ML-r2SCAN+U gives CoNbO₄ (space group Cmcm, #63) a gap slope with pressure of 4 meV/GPa.